Estimates for ideal, clean interfaces

1. Pd5B2(100) on top of LaMg(110): ML-estimated r²SCAN+rVV10 work of separation W_sep 3.18 J m-2
2. film of zinc(0001) on thorium dioxide (111): ML-estimated r²SCAN+rVV10 (remark: this method failed a lab check: a work of adhesion's change between two substrates) work of separation W_sep 0.6 J m-2
3. P63/mmc Ti3Al(0001) on Pm-3m ZrIr3(111): ML-estimated r²SCAN+rVV10 work of separation W_sep 5.66 J m-2
4. Rh(111) on MoO2(100) (tugarinovite structure): ML-estimated r²SCAN+rVV10 (remark: this method has passed no lab check, and failed one on pairs that react) work of separation W_sep 2.14 J m-2
5. NbRu(111) on top of Co2MnSn(100): ML-estimated r²SCAN+rVV10 work of separation W_sep 4.81 J m-2
6. film of scandium(0001) on Zr-terminated zirconium diboride (0001): ML-estimated r²SCAN+rVV10 (remark: this method has passed no lab check, and failed one on pairs that react) work of separation W_sep 3.41 J m-2
7. TiGa3(101) on top of iron monostannide (10-10): ML-estimated r²SCAN+rVV10 work of separation W_sep 2.32 J m-2
8. magnesium oxide (100) on top of silver indium selenide (110): ML-estimated r²SCAN+rVV10 work of separation W_sep 0.35 J m-2
9. Pm-3m VTc(110) on P6/mmm YGa2(0001): ML-estimated r²SCAN+rVV10 work of separation W_sep 3.44 J m-2
10. Pm-3m VRh3(100) on Pm-3m YZn(100): ML-estimated r²SCAN+rVV10 work of separation W_sep 4.04 J m-2
11. KNdS2(0001) on top of cubic zirconia(111): ML-estimated r²SCAN+rVV10 work of separation W_sep 0.24 J m-2
12. cobalt disilicide (110) on top of TmTl(110): ML-estimated r²SCAN+rVV10 work of separation W_sep 3.01 J m-2